Surrogate-model predictions for known or invented materials

[ML-r2SCAN] amorphous Sn42Ge33Ga25 oxide (remark: a learned potential made the glass): static k value = 11.8
[ML-r²SCAN+rVV10 with HSE06 band edges] GaSe(0001) [P6_3/mmc]/CuInSe2(101) [I-42d] junction: valence band discontinuity ΔEv (positive if higher in GaSe) = 0.14 eV
[an ML model of a dielectric-dependent hybrid with spin–orbit coupling] BaTi0.5Ge0.5O3/PbHf0.75Ti0.25O3 heterojunction on a (001) PrScO3 substrate (remark: this method failed a lab check): valence band discontinuity ΔEv (positive if higher in BaTi0.5Ge0.5O3) = -0.83 eV
[ML-r2SCAN] orthorhombic Zr9V4S [#63], neutral vanadium vacancy defect, vanadium chemical potential at its upper limit: formation energy = 1.54 eV
[an ML model of a learned potential] a-Si0.83Mg0.17O1.286N0.363: volumetric mass density = 2.53 g/cm^3
[ML-r2SCAN] Pt3Pb on InAlP2(110): interfacial energy σ = -0.68 J m-2
[ML-r²SCAN+rVV10 with HSE06 band edges] Ir(111)/Sr2TiO4(001) (K2NiF4 type) stack: n-SBH = 1.28 eV
[ML-r²SCAN+rVV10] 1L PtTe2 on an In(001) electrode: unrelaxed work of separation W_sep = 0.52 J m-2
[ML-r2SCAN] tetragonal yttrium oxyfluoride (YOF) [#129] (remark: without LO-TO splitting): ω_max(Γ) = 546 cm-1
[ML-r²SCAN with hybrid band edges] a-Zr0.9La0.1Se1.19N0.51/Si stack (remark: a learned potential made the glass; this method failed a lab check): conduction band discontinuity ΔEc (positive if higher in Zr0.9La0.1Se1.19N0.51) = 0.69 eV
[ML-r²SCAN+rVV10] a-Si0.62Al0.31Sr0.07O0.61N0.777 (remark: a learned potential made the glass): ΔE_form = -1.96 eV per atom
[ML-HSE06] monoclinic Ba2Co(SeO3)2Br2 [#14]: ε_inf = 3.40